These calculated values have been blurred a little, so none is exact

formula, system, functional, remark, complex binding energy for (N_{i}-N_{i})^0 from N_{i}^0 + N_{i}^0 (energy released on pairing) [eV]
monoclinic hafnium dioxide, N_{i}-N_{i} associate, approximate HSE06, N_i can rearrange into a lower defect, 2.94